Neural-network predictions for real and hypothetical materials

1. Cu3(BO3)2 (Pnnm), Cu vacancy (V_Cu) diffusion, ion charge: 2, path: the easiest: ML-r2SCAN+U on a learned potential's paths barrier height for migration 1.14 eV
2. Pnma SnSe(100) on R-3c Al2O3(11-23): ML-r2SCAN+rVV10 with HSE06 band edges valence-band offset (film minus the substrate) 2.96 eV